Properties predicted by machine learning for known or invented materials (not first-principles results)

We ran an ML model of a learned potential on a-SiO$_2$–Al$_2$O$_3$–TiO$_2$ (80.2 mol% SiO$_2$, 13 mol% Al$_2$O$_3$, 6.8 mol% TiO$_2$) and found that its ρ is 2.3 g/cm^3.

When a-Si$_{0.68}$Sc$_{0.15}$Al$_{0.13}$La$_{0.04}$O$_{1.1}$N$_{0.49}$ is calculated with an ML model of a learned potential, the ρ is 3.0 g/cm^3.

We ran an ML model of a learned potential on a-SiO$_2$–Al$_2$O$_3$–TiO$_2$ (78.2 mol% SiO$_2$, 14.9 mol% Al$_2$O$_3$, 6.9 mol% TiO$_2$) and found that its ρ is 2.3 g/cm^3.

When a-Si$_{0.66}$Nb$_{0.23}$Y$_{0.11}$O$_{1.5}$N$_{0.37}$ is calculated with an ML model of a learned potential, the ρ is 3.3 g/cm^3.

We ran an ML model of a learned potential on a-Si$_{0.67}$Y$_{0.33}$O$_{1.65}$N$_{0.12}$ and found that its ρ is 3.3 g/cm^3.

We ran an ML model of a learned potential on a-Si$_{0.54}$Sr$_{0.38}$Y$_{0.08}$O$_{1.13}$N$_{0.3}$ and found that its ρ is 3.6 g/cm^3.

When a-MgO–SiO$_2$–Ta$_2$O$_5$ (51.6 mol% MgO, 43.2 mol% SiO$_2$, 5.3 mol% Ta$_2$O$_5$) is calculated with an ML model of a learned potential, the ρ is 3.4 g/cm^3.

When a-Ga$_{21}$Te$_{47}$S$_{32}$ (at.%) is calculated with an ML model of a learned potential, the ρ is 4.7 g/cm^3.